Learned estimates of DFT results:

ML-r2SCAN+rVV10 predicts that the P63/mmc Zr(10-10)/P63mc MoN(10-11) interface, coincidence cell 4 (remark: this method failed a lab check) has an interface separation energy of 4.68 J/m^2.
ML-r2SCAN+rVV10 gives the P6422 TaSi2(10-10)/R3c BiFeO3(11-20) interface (remark: this method failed a lab check) an interface separation energy of 2.88 J/m^2.